LaSNiAs₂ (P4/nmm, No. 129); ML-DFT-r2SCAN; Im ε_inter at ħω = 5 eV 8.6
Sr₂IrMg₃Ga₄ (P-4m2, No. 115); ML-DFT-r2SCAN; Im ε_inter at ħω = 5 eV 5.02
La₃Cd₂Ga₅As₁₅Rh₃₀ (Fm-3m, No. 225); ML-DFT-r2SCAN; Im ε_inter at ħω = 5 eV 8.7
MgYCuSe (F-43m, No. 216); ML-DFT-r2SCAN; Im ε_inter at ħω = 5 eV 7.13